| compound | space group | functional | estimated bandgap energy [eV] |
|---|---|---|---|
| HgZn2Al2 | Immm | ML-r²SCAN | 0.00 |